Estimates, from a fitted model

Columns: ML-estimated E_g [eV]; ML-estimated static dielectric constant
LiMnP, 1.11, 15
BaLi<sub>2</sub>SiSe<sub>4</sub>, 3.21, 10
hexagonal K<sub>3</sub>Nb<sub>3</sub>(BSe<sub>6</sub>)<sub>2</sub> (P-62m), 1.59, 17
Cs4CuSb2Cl9.6F2.4, 1.64, 7.9
RbGaTe<sub>2</sub>, 1.70, 9
CsBiSe<sub>1.96</sub>S<sub>0.04</sub>, 0.88, 31
Cmc21 Zr3Ge0.1W0.9N6, 1.99, 36
Cmcm RbYHgSe3, 2.43, 14